Predictions of a model fitted to DFT for possibly hypothetical materials:

ML-r2SCAN+rVV10 run on trigonal InBSb2 (P3, No. 143) finished: bulk modulus B = 55 GPa
ML-r²SCAN run on orthorhombic PdNi3CuCo5V (I212121, No. 24) finished: bulk modulus B = 199 GPa
ML-r²SCAN run on monoclinic Mn3SeS3 (P21/m, No. 11) finished: bulk modulus B = 46.0 GPa
ML-r2SCAN+rVV10 run on monoclinic Y5SbS5 (C2/m, No. 12) finished: bulk modulus B = 71 GPa